Q: What does ML-r2SCAN+rVV10 give for C4H6HgN8 (Fdd2, no. 43)?
A: The hole effective mass mh* is 6 m_e.

Q: What does ML-r2SCAN meta-GGA give for AlNi9Y4Zn10 (Cm, no. 8)?
A: The estimated VBM–CBM gap is 0.0 eV.